These calculated values have been blurred a little, so none is exact.

The approximate r²SCAN+rVV10 with HSE06 band edges number for the conduction band offset Ec(InN) − Ec(AlInP₂) of hexagonal indium nitride (11-20)/tetragonal AlInP₂(100) [zincblende (110)] is about -2.26 eV.
The approximate r2SCAN number for the association energy (isolated defects minus complex) for Be_Ga (q = -1) + Si_Ga (q = +1) -> (Be_Ga-Si_Ga) (q = 0) of a Si substitutional on Ga next to a Be substitutional on Ga in monoclinic Ga₂O₃ is 0.1 eV.
Result for a Si monovacancy next to a C substitutional on Si in β-N₄Si₃ (#176) (remark: the host may rearrange around C_Si–v_Si(-1); C_Si–v_Si can rearrange into a lower defect), approximate HSE06 level, trap level Et − Ev (−1/0): 1.4 eV.
Method: approximate r²SCAN+rVV10 with HSE06 band edges; property: valence band offset Ev(InGaN₂) − Ev(SnNb₂O₆); structure: orthorhombic InGaN₂(010) [wurtzite (10-10)]/foordite tin niobate (100); value: -0.34 eV.
We report the approximate HSE06 association energy (isolated defects minus complex) for neutral pair from neutral constituents for a Ti substitutional on Hf next to a Mg substitutional on Hf in HfO₂ (#29) (remark: the host may rearrange around Mg_Hf–Ti_Hf(0); the host may rearrange around Mg_Hf(0)) as about 0.46 eV.
Here the energy of segregation to the interface from within GaAs for interfacial As-site P in the Al₀.₅Ga₀.₅As/GaAs(001) heterostructure (2D concentration of 1.56×10¹⁴ atoms per cm²) is given by approximate HSE06 as about -0.12 eV.
Q: What is the approximate r2SCAN association energy (isolated defects minus complex) for N_B (q = 0) + Hᵢ (q = 0) -> (N_B-Hᵢ) (q = 0) for the H interstitial next to a N-on-B antisite defect in h-BN? A: about 2.9 eV.
[approximate HSE06] The trap depth Ec − Et (−1/0) for a La substitutional on Zr next to a Cl substitutional on O in baddeleyite (O₂Zr) is 0.38 eV.
Turning to diffusion of the Co_Ti-V_Ti complex in Ti (#194, hcp) (remark: The search reached its limit of time before it had tried every likely hop, so a lower path is likelier than usual), the approximate r2SCAN energy barrier for three-dimensional migration amounts to about 0.78 eV.
If approximate r2SCAN is used for Br diffusing interstitially in Ga₂O₃ (#12, β-phase, +1 charge state), the resulting diffusion barrier in the (2 0 -1) plane (upper limit) is about 1.81 eV.
